Estimated by a model fitted to DFT

With ML-r2SCAN+rVV10, we obtain for hexagonal Ta2AlC (0001)/cubic LaRu2 (110) a work of separation of 4.8 J/m².